Estimated by a model fitted to DFT

When W interstitial in charge state 0 in SiC (3C) is calculated with ML-r2SCAN, the activation energy for migration is 2.03 eV.